GeMg4 in C2/m, No. 12 / ML-hybrid DFT (HSE06) / predicted band-gap energy 0.0 eV
Cu2Li3Y in C2/m, No. 12, (31-1) surface / ML-DFT (r2SCAN) / vacuum work function 3.1 eV
Cr3NiRh4 in Amm2, No. 38 / ML-DFT (PBEsol) / predicted band-gap energy 0.0 eV
LiNi6Si4 in P-6m2 / ML-DFT (r2SCAN) / ΔHf -0.5 eV/atom
Ti6CuRu9Au2 in Cmmm / ML-DFT (r2SCAN) / predicted band-gap energy 0.0 eV
Ta5Sb in C2/m, (010) surface / ML-DFT (r2SCAN) / vacuum work function 4.4 eV
Ba2Pd3Cu in Imm2 / ML-r2SCAN+rVV10 / predicted band-gap energy 0.0 eV
AlF5Li3 in Pmm2, No. 25 / ML-DFT (r2SCAN) / ΔHf -3.2 eV/atom
C4NbY in Pbam, No. 55 / ML-DFT (PBEsol) / electrical resistivity at 300 K 45 μΩ·cm
Cl2CrF4K2 in C2/c, No. 15 / ML-r2SCAN+U+rVV10 / mh 6 m_0
AsB2Ni8 in P-1, No. 2, (001) surface / ML-r2SCAN+D4 / specific surface energy 1.9 J m⁻²
FeS in bilayer form / ML-r2SCAN+rVV10 (remark: this method failed a lab check) / ideal work of separation 0.33 J m⁻²